## amorphous Si26B38H20C16 at 2.278 g/cm³
ML-DFT (r2SCAN) results
remark: a learned potential made the glass
static dielectric constant: 15.1

## Li5Al3B2S10 (P-1, #2)
ML-DFT (r2SCAN) results
mean lattice thermal conductivity with one isotope of each element at 300 K by the Boltzmann equation in r2SCAN: 2.90 W/(m K)

## Ta4BiOs3C4 (C2/m, #12)
ML-r²SCAN+rVV10 results
formation energy: -0.27 eV per atom

## Ni7MnO16 (P-3m1), at 300 K
ML-r²SCAN+U results
isotopically pure lattice thermal conductivity: 110 W/(m K)

## Ag2MgSiSe3S (Cm), As on Se's site
an ML model of the study of a defect (r²SCAN, against HSE06's band edges) results
remark: further charges may be stable
defect's formation energy in mid-gap, under the growth that favours it: 0.98 eV

## crystalline Hf on amorphous HfSiO4
ML-DFT (r2SCAN) results
remark: a learned potential made the glass
unrelaxed work of separation: 3.13 J/m²

## HfZr4N5 (I4/m)
ML-DFT (r2SCAN) results
predicted band gap: 0.00 eV

## Cs4CaY6S12 (C2/m, #12)
ML-r²SCAN+rVV10 results
predicted band gap: 2.43 eV

## non-crystalline ZrWOx (Zr:W = 89:11)
ML-r²SCAN with HSE06's shift results
remark: a learned potential made the glass; this method failed a lab check
predicted Tauc gap: 4.36 eV

## Hf0.6Ho0.4O1.71F0.19 deposited on SiGe
ML-r²SCAN with hybrid band edges results
remark: a learned potential made the glass; this method failed a lab check; 4f levels left out
electron barrier: 2.17 eV

## 4H-SiC (0001) contacted by Pd3Sn
ML-DFT (r2SCAN) results
interface energy: 1.06 J/m²

## U3Al2N (P4132, #213), single Al ↔ U site swap, charge: 0
ML-DFT (r2SCAN) results
energy to exchange two nearby atoms: 1.84 eV